| Crystal | Symmetry | Theory | Estimated electronic band gap [eV] |
|---|---|---|---|
| YZn3P3 | P63/mmc | ML-hybrid DFT (HSE06) | 0.84 |
| Mg3Ga3AsP2S3 | P1 | ML-HSE06+D3 | 2.73 |
| Sr2NaC6S2 | P3m1 | ML-hybrid DFT (HSE06) | 0.00 |
| KInTe2O6 | Pnma | ML-hybrid DFT (HSE06) | 4.21 |
| K2Te5 | C2/m | ML-hybrid DFT (HSE06) | 0.70 |
| Ag8Sc7YGe8S24 | P2_1/m | ML-DD-r2SCANH with spin-orbit coupling | 1.64 |
| VCd3AlTe8 | R3m | ML-hybrid DFT (HSE06) | 0.27 |
| Be2ScPN4 | Pmn21 | ML-hybrid DFT (HSE06) | 4.54 |